Estimated by a model fitted to DFT

Crystal, Theory, Remark, Result
P63/mmc Nb2AlC(0001) on Fm-3m Be2C(111), estimated r2SCAN+rVV10, this method failed a lab check: work of separation, work of separation per unit area 4.6 J/m²
Fd-3m LaRu2(111) on a R-3m PtCoO2(0001) substrate, estimated r2SCAN+rVV10, -, work of separation per unit area 4.5 J/m²
I4/mmm Mn2Au(001) on a F-43m SiGe(110) substrate, estimated r2SCAN+rVV10, this method failed a lab check: work of separation, work of separation per unit area 2.9 J/m²
I4/mmm NbGa3(001) on a Pnma NiSi(001) substrate, estimated r2SCAN+rVV10, -, work of separation per unit area 2.9 J/m²
P4/mmm FePd(001) on a Pm-3m FeRh(100) substrate, estimated r2SCAN+rVV10, -, work of separation per unit area 5.1 J/m²
TiAl(101)/SrSnO3(001) interface, estimated r2SCAN+rVV10, this method failed a lab check: a work of adhesion's change between two substrates, interface separation energy 3.4 J/m²
Pnma Pt2Ge3(100) on F-43m CdTe(111)B, estimated r2SCAN+rVV10, this method failed a lab check: work of separation, work of separation per unit area 1.2 J/m²
P63/mmc Cd(0001) on Ima2 Ba2In2O5(100), estimated r2SCAN+rVV10, this method failed a lab check: work of separation, work of separation per unit area 1.8 J/m²